Neural-network predictions for real and hypothetical materials.

At the ML-HSE06 + SOC level, Si0.1875Ge0.8125/ZnS0.375Se0.625 on GaAs(001) (remark: this method failed a lab check) shows an electron barrier from the first layer into the second of 0.0 eV.
According to ML-r2SCAN with HSE06's shift, amorphous W0.66Al0.21Ca0.13O2.42 (remark: a learned potential made the glass; this method failed a lab check) has an estimated Tauc gap of 4.3 eV.
At the ML-r2SCAN meta-GGA level, the (100) face of DyRhGa5 (P4/mmm) shows a surface energy of 1.2 J/m2.
According to ML-r2SCAN+rVV10, amorphous Ga0.09Ge0.41Te0.09Se0.41 (remark: a learned potential made the glass) has a density of 4.9 g/cm³.